These calculated values have been blurred a little, so none is exact

{"compound": "monoclinic HfO2", "system": "carbon substituting for oxygen complexed with tantalum substituting for hafnium", "method": "approximate HSE06", "transition level (2+/-) above Ev [eV]": 2.71}
{"compound": "alpha-Al2O3", "system": "nitrogen substituting for oxygen complexed with zinc substituting for aluminum", "method": "approximate HSE06", "remark": "N_O–Zn_Al(+4) may not be converged; the host may rearrange around N_O–Zn_Al(+3)", "transition level (4+/3+) above Ev [eV]": 0.39}